Surrogate-model predictions

wurtzite AlN (P63mc), Hf_Al substitutional defect with the Mn-on-Al substitution as its nearest neighbour | ML-predicted HSE06 | stabilization energy of the pair in Hf_Al(+1) + Mn_Al(-1) → Hf_Al–Mn_Al(0) 0.75 eV
β-Ga2O3, Hf_Ga-Cu_i complex | ML-HSE06 | binding energy with pair and constituents neutral 0.9 eV